Surrogate-model predictions

Crystal	Symmetry	System	Theory	Result
monoclinic Ga2O3	-	nearest-neighbour configuration of a single Zn atom replacing Ga and a single Se atom replacing O	estimated HSE06	binding energy at E_F = mid-gap 0.23 eV
monoclinic HfO2	-	P on Hf's site next to Ta on Hf's site	ML-estimated HSE06	binding energy (positive if they attract) (P_Hf(-3) + Ta_Hf(0) → P_Hf–Ta_Hf(-3)) 0.45 eV
cubic ZnS	-	N on the S site next to a N_S substitution	estimated HSE06	complex binding energy for total charge +1 1.26 eV
α-Al2O3	-	1NN complex of Fe at an interstitial site with an empty Al lattice site	ML-predicted HSE06	energy lowering upon pairing, v_Al(0) + Fe_i(+3) → v_Al–Fe_i(+3) 3.08 eV
cubic Sc2O3	Ia-3	Cr at an interstitial site immediately neighbouring the Nb-on-Sc substitution	estimated HSE06	charge-conserving binding energy for Nb_Sc(0) + Cr_i(0) → Nb_Sc–Cr_i(0) 0.94 eV
MgO	Fm-3m	I on O moving with a neighbouring V_O, q = +1, rock-salt	ML-HSE06	diffusion barrier 4.68 eV
cubic diamond (C)	-	nearest-neighbour pair of a single N interstitial and the Ge_C substitutional defect	surrogate HSE06	equilibrium binding energy at the valence band's top 0.53 eV
InGaZnO4	P2/m	Ag on Ga's site next to In on Ga's site, an ordered alloy	surrogate HSE06	binding energy (positive if they attract) (Ag_Ga(-2) + In_Ga(0) → Ag_Ga–In_Ga(-2)) 0.03 eV
4H-SiC	P63mc	Al_C-Co_Si pair	surrogate HSE06	neutral-state association energy 1.87 eV
BN	F-43m	complex of Br in place of one N atom and a Re_B substitution	ML-estimated HSE06	binding energy associated with Br_N(0) + Re_B(0) → Br_N–Re_B(0) 2.67 eV
zinc-blende ZnSe	F-43m	F at a Se site next to F replacing a Se atom	ML-predicted HSE06	Fermi-level-dependent binding energy at the conduction band's bottom 0.78 eV
ZnTe	F-43m	substitutional O on the Te sublattice diffusing with a Te vacancy, q = 0, zinc-blende	surrogate r2SCAN	rate-limiting migration barrier 2.05 eV